Estimates from a network trained on simulations for possibly hypothetical materials (not calculations)

hexagonal WB$_2$ (10$\bar{1}$2)/tetragonal SrAu$_2$O$_4$ (101) Schottky contact / ML-r2SCAN+rVV10 with HSE06 band edges (remark: this method failed a lab check) / Φ$_{Bn}$: 1.28 eV
cubic CoSi$_2$ (110)/trigonal BaMg$_2$As$_2$ (0001) Schottky contact / ML-r2SCAN+rVV10 with HSE06 band edges (remark: this method failed a lab check) / Φ$_{Bn}$: 0.58 eV
fcc Cu (111)/rock-salt LiF (100) Schottky contact / ML-r2SCAN+rVV10 with HSE06 band edges (remark: this method failed a lab check) / Φ$_{Bn}$: 5.58 eV
trigonal Ti$_2$O (01$\bar{1}$1)/hexagonal WSe$_2$ (0001) Schottky contact / ML-r2SCAN+rVV10 with HSE06 band edges (remark: this method failed a lab check) / Φ$_{Bn}$: 0.46 eV
orthorhombic PdSi (101)/SrPdF$_6$ (11$\bar{2}$0) (R$\bar{3}$m) Schottky contact / ML-r2SCAN+rVV10 with HSE06 band edges (remark: this method failed a lab check) / Φ$_{Bn}$: 0.67 eV
pyrite CoS$_2$ (100)/cubic GaAs (100) Schottky contact / ML-r2SCAN+rVV10 with HSE06 band edges (remark: this method failed a lab check) / Φ$_{Bn}$: 1.07 eV
orthorhombic W$_2$C (010)/hexagonal LaSeF (0001) Schottky contact, lattice match 4 / ML-r2SCAN+rVV10 with HSE06 band edges (remark: this method failed a lab check) / Φ$_{Bn}$: 0.14 eV
orthorhombic Cu$_3$Sn (100)/cubic Y$_2$Ti$_2$O$_7$ (110) Schottky contact, lattice match 2 / ML-r2SCAN+rVV10 with HSE06 band edges (remark: this method failed a lab check) / Φ$_{Bn}$: 0.89 eV